Au₂(SeO₃)₂·H₂O in No. 14 was studied in ML-DFT-r2SCAN, where its hole effective mass equals 6.2 m_0.
AlBiO₄ in No. 13 was studied in ML-DFT-r2SCAN, where its hole effective mass equals 2.98 m_0.
ScAg₂TlF₈ in No. 2 was studied in ML-DFT-r2SCAN, where its hole effective mass equals 10.6 m_0.
U₃MgRb₄N₈ in No. 166 was studied in ML-DFT-r2SCAN, where its hole effective mass equals 2.04 m_0.
Within ML-DFT-r2SCAN, Np₃AlNa₂O₁₂ in No. 2 is found to have a hole effective mass of 21.7 m_0.
Within ML-DFT-r2SCAN, Cd₂BiK₃O₆ in No. 12 is found to have a hole effective mass of 4.7 m_0.
CdGeF₆·6H₂O in No. 14 was studied in ML-r2SCAN+rVV10, where its hole effective mass equals 15.3 m_0.
Within ML-r2SCAN+rVV10, ScCsSe₂ in No. 194 is found to have a hole effective mass of 0.74 m_0.
Within ML-DFT-r2SCAN, rubidium carnallite (RbMgCl₃·6H₂O) is found to have a hole effective mass of 11.2 m_0.
Within ML-r2SCAN+U, Cr₄Bi₃YO₁₂ in No. 6 is found to have a hole effective mass of 2.70 m_0.
Ta₂TiO₇ in No. 8 was studied in ML-DFT-r2SCAN, where its hole effective mass equals 3.3 m_0.
MnSr₂Cs₃F₉ in No. 164 was studied in ML-DFT-r2SCAN, where its hole effective mass equals 31.5 m_0.
Within ML-r2SCAN+rVV10, NH₄CuPO₄·H₂O in No. 14 is found to have a hole effective mass of 10.9 m_0.
Se₁₀Cl₈N₁₂O₂Zn₂ in No. 15 was studied in ML-r2SCAN+rVV10, where its hole effective mass equals 4.4 m_0.
V₃Cr₂TlS₈ in No. 8 was studied in ML-DFT-r2SCAN, where its hole effective mass equals 2.83 m_0.
ZrTlLiBr₆ in No. 163 was studied in ML-DFT-r2SCAN, where its hole effective mass equals 0.69 m_0.
Within ML-r2SCAN+rVV10, C₁₄H₂₀FNOS in No. 4 is found to have a hole effective mass of 12.1 m_0.
IrRaNaH₆ in No. 2 was studied in ML-DFT-r2SCAN, where its hole effective mass equals 14.1 m_0.
La4PtN2Te2 in C2/m was studied in ML-r2SCAN+rVV10, where its hole effective mass equals 0.81 m_0.
Mg₂TeS in No. 115 was studied in ML-DFT-r2SCAN, where its hole effective mass equals 0.91 m_0.
InNaBr₄ in No. 19 was studied in ML-r2SCAN+rVV10, where its hole effective mass equals 4.4 m_0.
U₄CaNa₄Ba₃N₁₂ in No. 121 was studied in ML-DFT-r2SCAN, where its hole effective mass equals 1.74 m_0.
FrRbF4 in P4/mbm was studied in ML-DFT-r2SCAN, where its hole effective mass equals 7.9 m_0.
IrSb₃S₆ in No. 11 was studied in ML-r2SCAN+rVV10, where its hole effective mass equals 1.05 m_0.